ML estimates for known or invented materials (not first-principles results)

According to ML-DFT (r2SCAN), AlSnMn4C2 (P-6m2) has a solar absorptance of an opaque sample of 46 %.

At the ML-DFT (r2SCAN) level, AuAgZr6 (Pm-3) shows a solar absorptance of an opaque sample of 32 %.

At the ML-DFT (r2SCAN) level, LaPd3Si2 (P4/ncc) shows a solar absorptance of an opaque sample of 41 %.

According to ML-DFT (r2SCAN), PrCo2Ge (P-3m1) has a solar absorptance of an opaque sample of 44 %.

At the ML-DFT (r2SCAN) level, NbHfGa2O (P4/mmm) shows a solar absorptance of an opaque sample of 43 %.

According to ML-DFT (r2SCAN), La13SiSn2Ir6Ru2 (P4/nmm) has a solar absorptance of an opaque sample of 47 %.

At the ML-DFT (r2SCAN) level, Ba3Au2In2 (Immm) shows a solar absorptance of an opaque sample of 44 %.

At the ML-DFT (r2SCAN) level, Ga5Pd6Sc (Cmmm) shows a solar absorptance of an opaque sample of 38 %.

At the ML-DFT (r2SCAN) level, Hg23La6Se (Fm-3m) shows a solar absorptance of an opaque sample of 37 %.

At the ML-DFT (r2SCAN) level, GaHf4C2 (Cmcm) shows a solar absorptance of an opaque sample of 51 %.

At the ML-DFT (r2SCAN) level, Pd3CoLa4 (Pmm2) shows a solar absorptance of an opaque sample of 44 %.

At the ML-DFT (r2SCAN) level, NbAg2Zn (P63/mmc) shows a solar absorptance of an opaque sample of 37 %.

At the ML-DFT (r2SCAN) level, InPd14Ti (P4/mmm) shows a solar absorptance of an opaque sample of 30 %.

At the ML-DFT (r2SCAN) level, Ni2Al (I4/mmm) shows a solar absorptance of an opaque sample of 38 %.

At the ML-DFT (r2SCAN) level, Bi3Ir4As4O2 (I4/mmm) shows a solar absorptance of an opaque sample of 53 %.

According to ML-DFT (r2SCAN), GaAuNi4 (C2/m) has a solar absorptance of an opaque sample of 34 %.